Estimated by a model fitted to DFT

Calculations on Sc5Ge3(10-11) on CaCd2As2(0001) with ML-predicted r²SCAN+rVV10 (remark: this method failed a lab check: work of separation) yield a work of separation of 1.6 J/m².